Estimates from a network trained on simulations for possibly hypothetical materials (not first-principles results).

| formula | space group | case | theory | remark | result |
|---|---|---|---|---|---|
| I4̄ Cu₂ZnSnS₄(001) with a Fddd BaAu₂P₄(001) overlayer, coincidence cell 3 | - | - | ML-r²SCAN+rVV10 with HSE06 band edges | - | band offset VBM(BaAu₂P₄) − VBM(Cu₂ZnSnS₄) 0.3 eV |
| Mn₁₂Sb₅ | R32 | (123̄2) facet | ML-r²SCAN+rVV10 | - | E_surf 1.1 J/m2 |
| glassy In-Si-O (cation ratio In:Si = 60:40) | - | - | ML-r²SCAN+rVV10 | a learned potential made the glass | formation energy per atom -2.3 eV atom⁻¹ |
| amorphous Ti₀.₈Zn₀.₂O₁.₈/GaN insulator-semiconductor interface | - | - | ML-r²SCAN with hybrid band edges | a learned potential made the glass; this method failed a lab check | electron barrier height 0.8 eV |